Machine-learning estimates, not calculations

Cu2O in Pn-3m, La on Cu's site next to Lu on Cu's site | ML-HSE06 (remark: shallow levels aren't counted) | (+2/+1) charge transition level above the VBM 1.26 eV
cubic yttrium(III) oxide in Ia-3, cubic, magnesium-titanium pair (Mg_Y–Ti_Y) | surrogate HSE06 (remark: shallow levels aren't counted) | (+1/0) charge transition level below the CBM 4.83 eV
carbon (C) in Fd-3m, cubic, beryllium-lithium pair (Be_i–Li_i) | ML-estimated HSE06 (remark: shallow levels aren't counted) | (0/−1) charge transition level above the VBM 5.07 eV
wurtzite aluminium nitride in P6_3mc, hexagonal, boron-carbon pair (B_Al–C_Al) | ML-HSE06 (remark: shallow levels aren't counted) | (−1/−3) charge transition level above the VBM 5.06 eV
zinc-blende ZnTe, migration of the palladium interstitial, charge state +2 | estimated r2SCAN | migration barrier 0.65 eV
MgO in Fm-3m, C on O's site next to Ca on Mg's site | surrogate HSE06 | pairing energy (positive if bound) for C_O[+1] + Ca_Mg[0] ⇌ (C_O–Ca_Mg)[+1] 0.35 eV
α-aluminium oxide in R-3c, rhombohedral, fluorine-manganese pair (F_O–Mn_i) | surrogate HSE06 | pairing energy (positive if bound) for F_O[+1] + Mn_i[0] ⇌ (F_O–Mn_i)[+1] 0.34 eV
wurtzite gallium(III) nitride, strontium-carbon pair (Sr_Ga–C_i) | estimated HSE06 (remark: shallow levels aren't counted) | (+1/0) charge transition level below the CBM 1.47 eV
fluorite-type calcium difluoride, migration of the chromium interstitial, charge state +2 | ML-estimated r2SCAN | migration barrier 1.89 eV
α-quartz germanium oxide, migration of the tellurium interstitial, charge state 0 | estimated r2SCAN | migration barrier 0.86 eV
α-quartz SiO2 in P3221, Ga on Si's site next to Nb on Si's site | ML-predicted HSE06 | pairing energy (positive if bound) for n-type limit, EF = Ec -0.74 eV
beta-gallia, tin-strontium pair (Sn_Ga–Sr_Ga) | ML-estimated HSE06 (remark: shallow levels aren't counted) | (+1/0) charge transition level above the VBM 0.62 eV
4H-carborundum in P6_3mc, hexagonal, chlorine-scandium pair (Cl_C–Sc_Si) | surrogate HSE06 | pairing energy (positive if bound) for Cl_C[+2] + Sc_Si[−1] ⇌ (Cl_C–Sc_Si)[+1] 1.81 eV
YOF in R-3m, vanadium migration by the interstitial mechanism, rhombohedral, charge +2 | ML-predicted r2SCAN | migration barrier 2.11 eV
hafnium zirconate (HfZrO4) in Pc, monoclinic, barium-copper pair (Ba_Hf–Cu_i), atomically ordered alloy | surrogate HSE06 (remark: shallow levels aren't counted) | (−1/−3) charge transition level above the VBM 4.97 eV
polar orthorhombic hafnium dioxide, vacancy-assisted diffusion of substitutional yttrium on hafnium sites, charge state -5 | ML-estimated r2SCAN | migration barrier 2.86 eV
diamond-cubic Ge in Fd-3m, F on Ge's site next to interstitial H | ML-estimated HSE06 | pairing energy (positive if bound) for neutral defects 2.59 eV
hafnium orthosilicate (HfSiO4) in I4_1/amd, tetragonal, copper interstitial adjacent to a vanadium interstitial | surrogate HSE06 | pairing energy (positive if bound) for Cu_i[+1] + vanadium_i[+2] ⇌ (Cu_i–vanadium_i)[+3] -0.37 eV
bixbyite scandium(III) oxide, migration of the fluorine interstitial, charge state +1 | ML-estimated r2SCAN | migration barrier 2.28 eV
zircon-type ZrSiO4, lithium-rhenium pair (Li_Si–Re_Zr) | ML-estimated HSE06 | pairing energy (positive if bound) for p-type limit, EF = Ev -0.75 eV
cubic gallium(III) arsenide, scandium-potassium pair (Sc_Ga–K_i) | surrogate HSE06 | pairing energy (positive if bound) for Sc_Ga[0] + K_i[+1] ⇌ (Sc_Ga–K_i)[+1] 0.13 eV
h-boron nitride in P6_3/mmc, hexagonal, aluminum-sodium pair (Al_B–Na_i) | ML-predicted HSE06 | pairing energy (positive if bound) for Al_B[0] + Na_i[+1] ⇌ (Al_B–Na_i)[+1] 0.52 eV
zinc-blende InP in F-43m, Al on In's site next to O on P's site | ML-HSE06 (remark: shallow levels aren't counted) | (0/−1) charge transition level above the VBM 1.3 eV
bixbyite In2O3 in Ia-3, Fe on In's site next to P on In's site | ML-estimated HSE06 (remark: shallow levels aren't counted) | (+2/+1) charge transition level above the VBM 1.69 eV
Cu in Fm-3m, S migration by the vacancy mechanism, fcc, on Cu's site, paired with a vacancy of Cu | estimated r2SCAN | migration barrier 0.75 eV
ZrO2 in P42/nmc, Nb migration by the interstitial mechanism, tetragonal, charge +3 | estimated r2SCAN | migration barrier 2.05 eV
diamond cubic elemental silicon in Fd-3m, cubic, fluorine-selenium pair (F_Si–Se_Si) | ML-HSE06 (remark: shallow levels aren't counted) | (0/−1) charge transition level above the VBM 1.12 eV
zinc-blende ZnS, sulfur-lithium pair (S_Zn–Li_i) | ML-predicted HSE06 (remark: shallow levels aren't counted) | (+1/0) charge transition level above the VBM 1.74 eV
anatase titania, magnesium-scandium pair (Mg_Ti–Sc_Ti) | estimated HSE06 (remark: shallow levels aren't counted) | (−1/−3) charge transition level below the CBM 2.29 eV
zinc-blende ZnSe, migration of the sulfur interstitial, charge state -2 | estimated r2SCAN | migration barrier 1.06 eV
C54 titanium disilicide, vacancy-assisted diffusion of substitutional zirconium on silicon sites | estimated r2SCAN | migration barrier 1.53 eV
tetragonal SrTiO3 in I4/mcm, Cu on Ti's site next to Sc on Ti's site | estimated HSE06 (remark: shallow levels aren't counted) | (−3/−4) charge transition level above the VBM 1.98 eV